{"formula": "Rh2NiGa", "sg": "Fm-3m, #225", "xc": "ML-r²SCAN", "transport spin polarisation [%]": 59}
{"formula": "Ge2Mo7AuS12", "sg": "Cmm2, #35", "xc": "ML-r²SCAN", "second-order elastic constant C11 [GPa]": 130}